# Learned estimates of DFT results for known or invented materials

[ML-hybrid DFT (HSE06)] amorphous Mg72Al21Ti7 oxide (remark: a learned potential made the glass): estimated Eg (with band tails) = 4.56 eV
[ML-DFT (r2SCAN)] amorphous SiLaMgON (22.8 at.% Si, 9.7 at.% La, 4.8 at.% Mg, 58.3 at.% O and 4.4 at.% N) (remark: a learned potential made the glass): estimated Eg (with band tails) = 3.90 eV
[ML-r²SCAN+D3] amorphous Te-As-Se-Sb (30 at.% As, 22 at.% Se and 9 at.% Sb, balance Te) (remark: a learned potential made the glass): estimated bandgap without tail states = 1.15 eV
[ML-hybrid DFT (HSE06)] amorphous Si-Ge-Se (34 at.% Ge and 26 at.% Se, balance Si) (remark: a learned potential made the glass): estimated bandgap without tail states = 1.81 eV
[ML-r²SCAN+D3] amorphous Sb27Si26Se47 (remark: a learned potential made the glass): estimated bandgap without tail states = 1.53 eV
[ML-DFT (r2SCAN)] amorphous Y61Al25Ge14 oxide (remark: a learned potential made the glass): estimated Eg (with band tails) = 4.08 eV
[ML-hybrid DFT (HSE06)] amorphous Si55Al25Ta20 oxynitride with 7% N (remark: a learned potential made the glass): estimated Eg (with band tails) = 4.31 eV
[ML-hybrid DFT (HSE06)] amorphous As28Ge9Se37S26 (remark: a learned potential made the glass): estimated bandgap without tail states = 2.49 eV
[ML-DFT (r2SCAN)] amorphous Si98Mn2 oxide (remark: a learned potential made the glass): estimated Eg (with band tails) = 4.99 eV
[ML-r²SCAN+D3] amorphous Te-As-Ga (24 at.% As and 17 at.% Ga, balance Te) (remark: a learned potential made the glass): estimated bandgap without tail states = 1.04 eV
[ML-hybrid DFT (HSE06)] amorphous Se-Ge (13 at.% Ge, balance Se) (remark: a learned potential made the glass): estimated bandgap without tail states = 2.32 eV
[ML-DFT (r2SCAN)] amorphous Al/La-doped SiO2 (16 cation % Al and 6 cation % La) (remark: a learned potential made the glass): estimated Eg (with band tails) = 4.51 eV
[ML-hybrid DFT (HSE06)] amorphous Ta52Sb48 oxide (remark: a learned potential made the glass): estimated Eg (with band tails) = 4.14 eV
[ML-r²SCAN+D3] amorphous S-Se-Ge (13 at.% Se and 8 at.% Ge, balance S) (remark: a learned potential made the glass): estimated bandgap without tail states = 2.34 eV
[ML-DFT (r2SCAN)] amorphous silicon scandium yttrium aluminum oxide (Sc/(Si+Sc+Y+Al) = 0.17, Y/(Si+Sc+Y+Al) = 0.07, Al/(Si+Sc+Y+Al) = 0.04) (remark: a learned potential made the glass): estimated Eg (with band tails) = 4.51 eV
[ML-hybrid DFT (HSE06)] amorphous aluminum silicon scandium oxide (Si/(Al+Si+Sc) = 0.29, Sc/(Al+Si+Sc) = 0.29) (remark: a learned potential made the glass): estimated Eg (with band tails) = 5.51 eV
[ML-hybrid DFT (HSE06)] amorphous silicon yttrium tantalum scandium oxide (Y/(Si+Y+Ta+Sc) = 0.27, Ta/(Si+Y+Ta+Sc) = 0.13, Sc/(Si+Y+Ta+Sc) = 0.08) (remark: a learned potential made the glass): estimated Eg (with band tails) = 5.41 eV
[ML-r²SCAN+D3] amorphous Se-Ge-Sb (22 at.% Ge and 13 at.% Sb, balance Se) (remark: a learned potential made the glass): estimated bandgap without tail states = 1.73 eV
[ML-hybrid DFT (HSE06)] amorphous silicon aluminum oxide (Si0.8Al0.2O1.9) (remark: a learned potential made the glass): estimated Eg (with band tails) = 6.10 eV
[ML-DFT (r2SCAN)] amorphous silicon magnesium scandium oxide (Mg/(Si+Mg+Sc) = 0.19, Sc/(Si+Mg+Sc) = 0.11) (remark: a learned potential made the glass): estimated Eg (with band tails) = 4.36 eV
[ML-hybrid DFT (HSE06)] amorphous Se-Ge-Sb-Ga (26 at.% Ge, 20 at.% Sb and 12 at.% Ga, balance Se) (remark: a learned potential made the glass): estimated bandgap without tail states = 1.63 eV
[ML-DFT (r2SCAN)] amorphous Si61Sc39 oxide (remark: a learned potential made the glass): estimated Eg (with band tails) = 4.31 eV
[ML-r²SCAN+D3] amorphous Se-As (17 at.% As, balance Se) (remark: a learned potential made the glass): estimated bandgap without tail states = 1.61 eV
[ML-hybrid DFT (HSE06)] amorphous S69Y18Sc13 oxide (remark: a learned potential made the glass): estimated Eg (with band tails) = 5.62 eV
[ML-DFT (r2SCAN)] amorphous Ta37La32Si31 oxynitride with 37% N (remark: a learned potential made the glass): estimated Eg (with band tails) = 2.82 eV
[ML-DFT (r2SCAN)] amorphous scandium silicon aluminum yttrium oxide (Si/(Sc+Si+Al+Y) = 0.3, Al/(Sc+Si+Al+Y) = 0.23, Y/(Sc+Si+Al+Y) = 0.15) (remark: a learned potential made the glass): estimated Eg (with band tails) = 4.34 eV
[ML-DFT (r2SCAN)] amorphous SiSrYON (16.7 at.% Si, 11.5 at.% Sr, 11.5 at.% Y, 56 at.% O and 4.2 at.% N) (remark: a learned potential made the glass): estimated Eg (with band tails) = 3.80 eV
[ML-DFT (r2SCAN)] amorphous MgSiON (30.3 at.% Mg, 14.3 at.% Si, 48.8 at.% O and 6.7 at.% N) (remark: a learned potential made the glass): estimated Eg (with band tails) = 3.29 eV
[ML-hybrid DFT (HSE06)] amorphous aluminum scandium silicon oxide (Sc/(Al+Sc+Si) = 0.45, Si/(Al+Sc+Si) = 0.06) (remark: a learned potential made the glass): estimated Eg (with band tails) = 5.33 eV
[ML-hybrid DFT (HSE06)] amorphous Ga-S-Si (34 at.% S and 20 at.% Si, balance Ga) (remark: a learned potential made the glass): estimated bandgap without tail states = 2.26 eV
[ML-hybrid DFT (HSE06)] amorphous Ge15Si16S59Se10 (remark: a learned potential made the glass): estimated bandgap without tail states = 3.13 eV
[ML-DFT (r2SCAN)] amorphous aluminum strontium tantalum oxide (Sr/(Al+Sr+Ta) = 0.28, Ta/(Al+Sr+Ta) = 0.27) (remark: a learned potential made the glass): estimated Eg (with band tails) = 4.15 eV